These notes report only estimates from a machine-learned model of what the named methods would give, not calculations or measurements. Some random noise has been added.

Checked the ML-predicted HSE total association energy (energy released when the vacancy and all dopants come together, all species neutral) for the S2PV cluster in diamond-cubic Ge (Fd-3m) and got 5.78 eV.
Using ML-predicted HSE, we find that the interstitial-to-cluster binding energy for tantalum at an interstitial site bound to a single C4V defect in diamond-cubic Ge (remark: all defects neutral) is 5.7 eV.
The ML-predicted HSE number for the binding energy Eb (positive if bound) for neutral defects of the Ta_i–H_O pair in wurtzite zinc monoxide (#186) is 0.8 eV.
For ruthenium in an interstitial position adjacent to nickel in an interstitial position in Si (silicon), the ML-predicted HSE pairing energy for neutral defects (> 0 is attractive) is 1.0 eV.
Within the ML-predicted HSE approximation, the stepwise interstitial binding energy for diamond-cubic germanium containing interstitial ruthenium attached to a vacancy whose nearest neighbours include two B (remark: all defects neutral) takes the value 4.4 eV.
As for an interface between ErBi and Si(110) containing the lithium interstitial (remark: an idealized interface), the best-site segregation energy with ML-predicted r²SCAN comes out at -0.3 eV.
According to ML-predicted r2SCAN+rVV10, the relaxed work of separation (impurity left on the energetically preferred surface) for the NiAl(110)-on-ThO2(111) interface carrying aluminum at a coverage of 0.12 ML (remark: this method failed a lab check: a work of adhesion's change between two substrates) equals 1.1 J/m².
Our ML-predicted HSE estimate of the complex binding energy (energy cost of separating the pair) for neutral defects for the Ta–W complex (Ta_i–W_i) in zinc-blende SiGe (an ordered alloy) is 0.79 eV.
As for a pair made of the Au interstitial and the Nb interstitial in Ge, the association energy for neutral pair from neutral constituents (positive if bound) with ML-predicted HSE comes out at 1.0 eV.
The ML-predicted r²SCAN number for the work of adhesion (energy per area to part the interface into relaxed surfaces, leaving the impurity where the energy is lower) of NiSi(011) covered first with 5.3 chlorine atoms per square nanometre and then with Cu(111) (remark: not checked against measurements) is about 0.01 J/m².
For LaB6 on Si(100) with substitutional beryllium at the interface (remark: an idealized interface), the segregation energy per atom (most stable interface position minus a position inside the semiconductor) expected from ML-predicted r²SCAN is about -2.2 eV.
For the relaxed adhesion energy (work per area to split the interface, minimized over which surface keeps the impurity) of N-ended tungsten carbide-type TaN(10-12) covered first with phosphorus at a coverage of 0.75 ML and then with W(110) (remark: not checked against measurements), ML-predicted r²SCAN yields about 1.3 J/m².
For a pair made of a Zn-site vacancy and Nb at an interstitial site in wurtzite ZnO, the binding energy of the complex (neutral pair from neutral constituents, positive if bound) at the ML-predicted HSE level of theory is about 8.1 eV.
Based on ML-predicted HSE, the pairing energy for neutral defects (positive means attraction) for Mn on Hf's site next to interstitial S in HfO2 (Pca21) is estimated at about 3.6 eV.
System: titanium replacing aluminum next to a lanthanum monovacancy in rhombohedral AlLaO$_{3}$; functional: ML-predicted HSE; complex binding energy (neutral defects, positive = bound): 3.6 eV.
The entry for the Ag(111)-on-Ca-ended CaSnO3(010) interface carrying 9.6 boron atoms per square nanometre (remark: this method failed a lab check: a work of adhesion's change between two substrates) records the ML-predicted r2SCAN+rVV10 relaxed work of adhesion as about 1.4 J/m².
